Formula & Symmetry & System & Theory & Remark & Result \\
\hline
Zr3Ta3BC4 & Pmmm & - & ML-r²SCAN & - & bulk modulus B$_0$ 244 GPa \\
a-Si$_{26}$Te$_{62}$Se$_{12}$ & - & - & ML-r²SCAN & a learned potential made the glass & static dielectric constant 11.9 \\
Be$_7$GeN$_6$ & Pmm2 & (0 1 0) surface & ML-r²SCAN & - & ionisation energy 5.57 eV \\
CsPN$_2$ & C2/c & (2 0 $\bar{1}$) surface & ML-r²SCAN & - & surface energy σ 0.23 J/m² \\
CoMn$_4$ & P6$_3$/mmc & (0001) surface & ML-r²SCAN+rVV10 & - & surface energy σ 2.13 J/m² \\
P in Rh at 650 K & - & - & ML-r²SCAN & - & GB segregation free energy -1.47 eV \\
ZrRhSn & Cm & - & ML-HSE06 & - & predicted energy band gap 0.46 eV \\
Sm$_6$Bi$_5$S & C2/m & - & ML-r²SCAN+rVV10 & - & shear modulus of elasticity 38.0 GPa \\
InSe(0001) (P6$_3$/mmc) with a monoclinic HgCdO$_2$(100) overlayer & - & - & ML-r²SCAN+rVV10 & this method failed a lab check & work of separation 0.33 J/m² \\
TiFeRuSi & F-43m & Al on Si's site & ML-HSE06 & further charges may be stable & (1−/0) charge transition level above the VBM 0.00 eV \\
Ca$_3$PBr$_3$ & Pm$\bar{3}$m & - & ML-r²SCAN+rVV10 & - & shear modulus of elasticity 27.8 GPa \\
3C-SiC(001) contacted by Ag & - & - & ML-r²SCAN with HSE06 band edges & this method failed a lab check & n-SBH 0.50 eV \\